# A fitted model's guesses for real and hypothetical materials (not first-principles results)

Q: What does ML-r²SCAN give for amorphous SiO2/HfO2 with an oxide layer of 50% P and 50% Y (remark: a learned potential made the glass; this method failed a lab check; the HfO2 is largely crystalline)?
A: The Vth change is -0.332 V.

Q: What does an ML model of a learned potential give for amorphous Ta38Si37Y25 oxynitride with 18% N?
A: The density (d) is 5.43 g/cm³.

Task: estimate the ML-r²SCAN result for GaIr<sub>5</sub>B<sub>2</sub> (Immm).
Answer: shear modulus 104 GPa

Q: What does ML-HSE give for Hg3S2F2 (I213)?
A: The electronic part of the relative permittivity (ε<sub>el</sub>) is 4.84.

Task: estimate the ML-r²SCAN result for a (1 1 0) slab of Al<sub>2</sub>Ni<sub>3</sub>Ru (P-4m2).
Answer: work function 4.79 eV

Task: estimate the ML-GGA-PBEsol result for a (0001) slab of GaNbNi<sub>2</sub> (P6<sub>3</sub>/mmc).
Answer: work function 4.17 eV

Q: What does ML-r2SCAN+rVV10 give for MoTiSnO<sub>7</sub> (P2<sub>1</sub>/m)?
A: The estimated bandgap is 2.18 eV.

Task: estimate the ML-r²SCAN result for Ag<sub>4</sub>Ac<sub>3</sub>Ca<sub>2</sub>Ba (P-6m2).
Answer: estimated bandgap 0.00 eV

Task: estimate the ML-r2SCAN+rVV10 result for a (11-20) slab of ordered In<sub>0.5</sub>Al<sub>0.5</sub>P (P3m1).
Answer: ionisation energy 5.66 eV

Task: estimate the ML-r²SCAN result for Co<sub>2</sub>FeTa<sub>2</sub> (Immm).
Answer: estimated bandgap 0.00 eV

Task: estimate the ML-r²SCAN result for a crystalline AuNb gate on a-Al<sub>2</sub>O<sub>3</sub> (remark: a learned potential made the glass).
Answer: ideal work of separation with unrelaxed surfaces 2.23 J m⁻²

Task: estimate the ML-r²SCAN result for the Ni<sub>3</sub>Si/H-terminated diamond(111) metal-semiconductor junction.
Answer: interfacial energy σ 0.99 J m⁻²